In$_4$Pt$_3$Te$_6$S$_8$(0001) surface (P$\bar{3}$) by ML-RPBE => adsorption energy of CH3 by RPBE 0.84 eV
RbTlCdBr$_4$ (P2$_1$/m) by ML-r²SCAN+rVV10 => hole mass 1.72 m_e
Pd$_2$GaPt (I4/mmm) by ML-r²SCAN, from the Fermi surface => mean plasma frequency 5.45 eV
a-IGZO (Ga:In:Zn = 39:34:27) by ML-r²SCAN (remark: a learned potential made the glass) => static dielectric constant 13.6
amorphous gallium titanium oxide (Ti/(Ga+Ti) = 0.44) by ML-r²SCAN+rVV10 (remark: a learned potential made the glass) => density 4.55 g/cm³
Sr3MgAl8 (R3m), (11-20) surface by ML-r²SCAN => work function 3.60 eV
BiU$_2$NdO$_6$ (R3) by ML-HSE06 => electronic permittivity 6.12
amorphous gallium tin tungsten oxide (Ga$_{0.92}$Sn$_{0.05}$W$_{0.03}$O$_{1.57}$) by ML-r²SCAN (remark: a learned potential made the glass) => static dielectric constant 11.5